Values estimated by a neural network for known or invented materials (not first-principles results):

ML-r2SCAN run on (100)-oriented Br1 O7 Sn1 Te2 surface [Imma] finished: WF = 5.82 eV
ML-r2SCAN run on Ag4 Au1 Pt2 [I4/mmm] finished: predicted band gap = 0.00 eV